Estimates, from a fitted model

For each compound: ML-estimated lattice parameter c [Å]; ML-estimated atomic volume Ω [Å³]; ML-estimated melting point [K]; ML-estimated formation enthalpy [eV/at.]
tetragonal Ni3P0.9As0.1 (I-4): 4.335 11.1 1350 -0.50
Li1.36Ni0.79N0.96C0.04 (P6/mmm): 5.76 11.2 1211 -0.40
hexagonal Eu4Zn2Cu3As5 (P6_3/mmc): 11.92 22 1450 -0.90
rhombohedral Pt3Pb2Se2 (R-3m): 17.97 21 1083 -0.34
tetragonal Er3Cu29Si4C10 (P4/nmm): 6.72 12.0 1413 0.02
hexagonal YCa3N3 (P6_3/mmc): 10.91 17.2 1764 -1.26
YCo4Br (P6/mmm): 5.57 15.7 1468 -0.44
MnPd3.21Pt1.79P (P4/mmm): 6.73 14.6 1411 -0.46
hexagonal V4H4BrNO6 (P6/mmm): 8.19 10.7 1282 -1.77
hexagonal La5Pb3I0.2Br0.8 (P6_3/mcm): 7.51 32 1709 -1.00
Ba2MgBi2S6 (R-3m): 17.28 27 1335 -1.34
rhombohedral RbPF6 (R-3): 8.07 14.9 454 -3.00
rhombohedral SiZnF6 (R-3): 14.29 11.4 820 -3.20
Ga6Na2Te14Ge3 (P-3m1): 12.03 31 846 -0.44
Sr2CdN2 (I4/mmm): 12.96 20 1413 -0.55
rhombohedral H5PdI4SO3F3 (R-3): 11.00 19.0 418 -0.93
hexagonal Cr2SbP (P6_3/mmc): 7.30 15.9 1459 -0.29
tetragonal YCo2Sb2 (I4/mmm): 10.41 18.8 1555 -0.54
tetragonal PrRePO (P4/nmm): 8.67 17.1 1943 -1.92
Al2Ni (I4/mcm): 5.68 14.2 1431 -0.48
rhombohedral GaBiF6 (R-3): 15.50 14.3 912 -2.64
tetragonal Zr2InAs2 (P4/mbm): 9.77 21 1681 -0.98
hexagonal Sc5Pb3.6Sn0.4 (P6_3/mcm): 6.86 24 1568 -0.61
rhombohedral KSr3SbS6 (R-3c): 14.49 27 1311 -1.63